None of the values below was calculated or measured; each is a machine-learned estimate of what the named method would yield. Some random noise has been added.

In this work, the segregation energy (negative when the best interface site is more stable than a site inside the semiconductor) for Pt at an interstitial site at the interface of Ge (001) with an overlayer of Hf₂Cu (remark: an idealized interface) at the ML-estimated DFT-r2SCAN level is -1.1 eV.
The entry for an interface between LaIr₂ (relaxed from COD 2310884) and Si (110) containing interstitial B (remark: an idealized interface) records the ML-estimated DFT-r2SCAN interface segregation energy as -3.7 eV.
In ML-estimated DFT-r2SCAN, the interface segregation energy associated with an interface between amorphous HfO₂ and Si₃Ge (001) containing the S interstitial (remark: an idealized interface; a learned potential made the glass) is -1.35 eV.
ML-estimated DFT-r2SCAN puts the best-site segregation energy (interface minus semiconductor interior) for a substitutional S atom at the interface of HfNi₂Si₂ (relaxed from COD 1539240) on Si (001) (remark: an idealized interface) at about -1.8 eV.
Note that the ML-estimated DFT-r2SCAN bulk-to-interface transfer energy (dopant energy at the best interface site minus that in the semiconductor) for an extra Cu atom between lattice sites located at the SiGe (110)/ZrMo₂ (relaxed from COD 1522745) boundary (remark: an idealized interface) is -2.4 eV.
Within ML-estimated DFT-r2SCAN, the energy of segregation (dopant at the optimal interface site minus dopant in the semiconductor) for the Tl/Ge (110) heterointerface hosting the Zr_i defect (remark: an idealized interface) comes to -1.8 eV.
Method: ML-estimated DFT-r2SCAN; property: best-site segregation energy (interface minus semiconductor interior); structure: the N_i defect at the buried interface of TiB₂-covered Si (111) (remark: an idealized interface); value: -2.16 eV.
Turning to the Ru interstitial at an interface site in the Bi (arsenic type)/Si (111) stack (remark: an idealized interface), the ML-estimated DFT-r2SCAN interfacial segregation energy amounts to -0.9 eV.
Q: What is the ML-estimated DFT-r2SCAN segregation energy for substitutional Sb at the junction of V (bcc) and SiGe (001) (remark: an idealized interface)? A: about -0.92 eV.
Note on Sc at an interstitial site located at the SiGe (110)/ErAu (relaxed from COD 1510124) boundary (remark: an idealized interface): segregation energy per dopant atom with ML-estimated DFT-r2SCAN is -2.3 eV.
The entry for a single Te atom replacing Si at the junction of TiOs and Si (111) (remark: an idealized interface) records the ML-estimated DFT-r2SCAN best-site segregation energy (interface minus semiconductor interior) as -1.88 eV.
Estimated dopant segregation energy (positive if the dopant prefers the semiconductor interior to every interface site) for one Sc atom in an interstitial position at the interface that Ge (001) forms with ZrSi₂ (C49) (remark: an idealized interface) (ML-estimated DFT-r2SCAN): -1.9 eV.
